Neural-network predictions for materials that may not exist (not first-principles results).

formula  space group  theory  remark  hydrostatic pressure coefficient of the energy gap [meV/GPa]
InDy3Se6  P21/m  ML-r²SCAN  4f levels left out  -30
Cd5(ScO3)3Cl  Cm, no. 8  ML-r²SCAN  -  22
ZrNb2O5  P21/c, no. 14  ML-r²SCAN  -  0
Ag2CdSnSeS3  Cm  ML-r²SCAN  -  28
Sr2MgO2F2  I4/mmm, no. 139  ML-r²SCAN  -  50
ordered Ga0.8In0.2Sb  R3m, no. 160  ML-r²SCAN+rVV10  -  113
Te2Se2O3  P1, no. 1  ML-r²SCAN+rVV10  -  -79
Sr3Mg14AlAgO19  I-4, no. 82  ML-r²SCAN  -  25
KAlCr2O8  P-3m1, no. 164  ML-r²SCAN  -  12
Rb2Na4Fe2O5  P-1, no. 2  ML-r²SCAN+U  -  71
zirconium nitride iodide (ZrNI)  Pmmn, no. 59  ML-r²SCAN+rVV10  -  -12
CrPMoO6  C2/c, no. 15  ML-r²SCAN+U  -  0
Sr4N2O  Cmcm  ML-r²SCAN  -  33
MgZnBeO3  P21, no. 4  ML-r²SCAN  -  27
TaP3Pb2W3O20  R3c, no. 161  ML-r²SCAN  -  5
PbRuF6  R-3, no. 148  ML-r²SCAN+U  -  -16
barium cobalt vanadate (BaCo2V2O8)  R-3, no. 148  ML-r²SCAN+U  -  -16
AuIn3Te5  C2/c, no. 15  ML-r²SCAN  -  22
SrP2O6  P63/mcm  ML-r²SCAN  -  53
In2GaRhS6  R3  ML-r²SCAN+U  -  26
Cd3CuF6  P21/c, no. 14  ML-r²SCAN  -  -14
V3Sb(AsO4)6  P1, no. 1  ML-r²SCAN  -  3
CsLiSe3  P-1, no. 2  ML-r²SCAN+rVV10  -  -36